Neural-network predictions (not first-principles results)

According to ML-r2SCAN, Tb3WO6(BO3) (#173) has a static dielectric constant of 15.
At the ML-r²SCAN+rVV10 level, amorphous Si75La17Zr8 oxide (remark: a learned potential made the glass) shows a density of 3.3 g/cm^3.